Machine-learning estimates, not calculations

## zinc-blende SiGe (space group F-43m), P replacing Si paired with Cu replacing Si, long-range-ordered alloy
ML-estimated HSE06 results
association energy (> 0 is attractive) for Cu_{Si}²⁻ + P_{Si}¹⁺ → (Cu_{Si}-P_{Si})¹⁻: 0.68 eV

## diamond cubic silicon (space group Fd-3m), Fe at an interstitial site paired with a substitutional S atom
surrogate HSE06 results
association energy (> 0 is attractive) for S_{Si}¹⁺ + Fe_{i}⁰ → (S_{Si}-Fe_{i})¹⁺: 0.73 eV

## carbon (space group Fd-3m), substitutional Si atom paired with a substitutional B atom
surrogate HSE06 results
association energy (> 0 is attractive) for B_{C}¹⁻ + Si_{C}⁰ → (B_{C}-Si_{C})¹⁻: -1.37 eV

## low quartz (silica), Si vacancy paired with P replacing O
ML-HSE06 results
association energy (> 0 is attractive) for Fermi energy at the conduction band edge: -0.6 eV